Approximate values: calculated results with some random noise added.

Turning to diffusion of tantalum-site gold via tantalum vacancies in Ta (Im-3m, #229, bcc), the approximate r2SCAN top of the highest hop in which the guest moves amounts to about 1.4 eV.
The table lists the approximate r2SCAN binding energy (positive if they attract) (S_Si(0) + Se_Si(0) → S_Si–Se_Si(0)) for a sulfur–selenium defect pair (S_Si–Se_Si) in diamond cubic Si as 1.97 eV.
Based on approximate r2SCAN, the transition level above valence band (-1/-2) for a zinc–vacancy defect pair (Zn_Ga–Vac_Ga) in hexagonal GaN (remark: Zn_Ga–v_Ga can rearrange into a lower defect) is estimated at about 1.2 eV.
What does approximate HSE06 give for the transition level below conduction band (+2/+1) of Ti on In's site next to interstitial O in bixbyite In2O3 (Ia-3)? about 2.3 eV.
